Estimated by a model fitted to DFT

## HfO2 in Pca21, first-neighbour pair formed by La occupying one Hf site and a single Na interstitial
surrogate HSE06 results
binding energy (positive if they attract) (La_Hf(+1) + Na_i(+1) → La_Hf–Na_i(+2)): 0.04 eV